Rough figures, taken from calculations and perturbed at random

{"formula": "w-AlN", "case": "complex of germanium on the aluminum site and scandium in place of one aluminum atom", "xc": "approximate HSE06", "binding energy (positive if they attract) (Fermi level at the valence band's top) [eV]": -0.01}